orthorhombic Sc6CoPt5 in Cmmm, No. 65 was studied in ML-r²SCAN, where its product of electrical resistivity ρ and carrier mean free path λ equals 12.6 ×10⁻¹⁶ Ω m².
Within ML-r²SCAN, monoclinic Nb2Ni2Ge in C2/c, No. 15 is found to have a product of electrical resistivity ρ and carrier mean free path λ of 15.8 ×10⁻¹⁶ Ω m².